Predictions of a model fitted to DFT for possibly hypothetical materials (not simulated directly)

| Formula | Symmetry | System | Theory | Remark | Result |
|---|---|---|---|---|---|
| a-Ge-Ba-Al-O (cation ratio Ge:Ba:Al = 78:18:4) | - | - | ML-r2SCAN+rVV10 | a learned potential made the glass | dens. 4.33 g cm⁻³ |
| RhFe2S6 | #67 | neutral S vacancy (V_S), S-rich | ML-r²SCAN | - | formation enthalpy 1.86 eV |
| MnPt3 | #221 | (221) surface | ML-r²SCAN | - | specific surface energy 2.03 J m-2 |
| amorphous Al77Si18B5 oxynitride with 33% N | - | - | ML-r²SCAN | a learned potential made the glass | ε_s 8.5 |
| Dy2FeB6 | Pbam | (041) surface | ML-r²SCAN | - | electron work function 3.62 eV |
| Zn4BeS5 | I-4m2 | Al on Be's site | ML-r2SCAN with HSE06 band edges | further charges may be stable | E(0/−1) - E_VBM 3.58 eV |
| graţianite (Bi2MnS4) | - | - | ML-r²SCAN | - | m_h* 1.23 m_0 |
| β-Al1.25In0.5Ga0.25O3/β-Al1.5In0.25Ga0.25O3 interface, strained to β-Al0.25In0.25Ga1.5O3 (001) | - | - | an ML model of a dielectric-dependent hybrid+SOC | this method failed a lab check | barrier height for electrons going from β-Al1.25In0.5Ga0.25O3 to β-Al1.5In0.25Ga0.25O3 0.38 eV |
| β-Ga2O3/β-AlGaO3 on β-In0.25Ga1.75O3(001) | - | - | an ML model of a dielectric-dependent hybrid+SOC | this method failed a lab check | barrier height for electrons going from β-Ga2O3 to β-AlGaO3 0.85 eV |
| KZr2Tl2F11 | #35 | - | ML-r²SCAN | - | estimated bandgap energy 5.36 eV |
| Hg2BeTe3 | #44 | temperature: 300 | ML-r²SCAN | - | isotopically pure average lattice thermal conductivity at 300 K (r2SCAN, BTE) 1.00 W/m·K |
| Ca2BiF | #14 | O incorporated on the Bi sublattice (O_Bi) | ML-HSE | further charges may be stable | E(+1/0) - E_VBM 1.06 eV |